Estimated by a model fitted to DFT

NbGa3(112) on a Zn2SnO4(100) [spinel (110)] substrate
functional: ML-predicted r2SCAN+rVV10
remark: this method failed a lab check: work of separation
work of interfacial separation: 1.6 J m⁻²

Cs2HgO2(101) on a MgB4(100) substrate
functional: ML-predicted r2SCAN+rVV10
work of interfacial separation: 1.3 J m⁻²

Ni3B(010) on a cubic TaN(100) substrate
functional: ML-predicted r2SCAN+rVV10
work of interfacial separation: 3.9 J m⁻²

TaN(11-20) [P-6m2] on a SrHCl(001) substrate
functional: ML-predicted r2SCAN+rVV10
remark: this method failed a lab check: work of separation
work of interfacial separation: 0.5 J m⁻²

FeB-type ZrSi(111)–Nb(110) interface
functional: ML-predicted r2SCAN+rVV10
remark: this method has passed no lab check, and failed one on pairs that react
work of separation (WoS): 3.8 J m⁻²

Fddd TiSi2(111) on R-3 CaPdF6(01-12)
functional: ML-predicted r2SCAN+rVV10
remark: this method failed a lab check: work of separation
work of interfacial separation: 2.8 J m⁻²

ScB12(111) on a TiGe2(010) substrate
functional: ML-predicted r2SCAN+rVV10
work of interfacial separation: 3.4 J m⁻²

Fe(110) on a TiNiSn(110) substrate
functional: ML-predicted r2SCAN+rVV10
remark: this method failed a lab check: work of separation
work of interfacial separation: 4.4 J m⁻²

NbP(101) on a PtSn2(110) substrate
functional: ML-predicted r2SCAN+rVV10
work of interfacial separation: 1.8 J m⁻²

Ti2AlC(0001) on a K(100) substrate
functional: ML-predicted r2SCAN+rVV10
work of interfacial separation: 0.8 J m⁻²

Zr2InN(0001) on a Cu2GeTe3(010) substrate
functional: ML-predicted r2SCAN+rVV10
work of interfacial separation: 2.6 J m⁻²

LaH2(110) on a Sn(110) substrate
functional: ML-predicted r2SCAN+rVV10
work of interfacial separation: 1.4 J m⁻²

orthorhombic perovskite-type LaGaO3(010)–Rh(111) interface
functional: ML-predicted r2SCAN+rVV10
remark: this method failed a lab check: a work of adhesion's change between two substrates
work of separation (WoS): 2.1 J m⁻²

LuPd(100) on a rhombohedral Al2O3(0001) substrate
functional: ML-predicted r2SCAN+rVV10
remark: this method failed a lab check: work of separation
work of interfacial separation: 2.4 J m⁻²

GaSb(110) on an AlInAs2(100) [zincblende (110)] substrate
functional: ML-predicted r2SCAN+rVV10
work of interfacial separation: 1.6 J m⁻²

Co2MnSi(111) on a Pt6Si5(001) substrate
functional: ML-predicted r2SCAN+rVV10
work of interfacial separation: 4.3 J m⁻²

ScAs(100) on a CrB4(101) substrate
functional: ML-predicted r2SCAN+rVV10
work of interfacial separation: 2.1 J m⁻²

P6/mmm VB2(10-12) on P-6m2 MoC(10-10)
functional: ML-predicted r2SCAN+rVV10
work of interfacial separation: 4.3 J m⁻²

IrGe(101) on a CoSn2(110) substrate
functional: ML-predicted r2SCAN+rVV10
work of interfacial separation: 2.2 J m⁻²

HfGe2(010) on an YGe(111) substrate
functional: ML-predicted r2SCAN+rVV10
work of interfacial separation: 2.1 J m⁻²

Fd-3m Fe3O4(100) on Fm-3m Au(100)
functional: ML-predicted r2SCAN+rVV10
work of interfacial separation: 1.6 J m⁻²

BaZrO3(110) on a KrF2(112) substrate
functional: ML-predicted r2SCAN+rVV10
work of interfacial separation: 2.2 J m⁻²

TiAl(101) on SiO2(100) (rutile structure)
functional: ML-predicted r2SCAN+rVV10
remark: this method failed a lab check: a work of adhesion's change between two substrates
work of separation (WoS): 0.8 J m⁻²

RbSmS2(10-14) on a CuInTe2(110) substrate
functional: ML-predicted r2SCAN+rVV10
work of interfacial separation: 0.5 J m⁻²